# Learned estimates of DFT results for known or invented materials (not calculations)

When LaYSc3 [I-4m2] is calculated with ML-r2SCAN, the elastic constant (C44) is 28.2 GPa. When F18Nb3ORb5 [I4cm] is calculated with ML-r2SCAN, the universal anisotropy index is 0.36.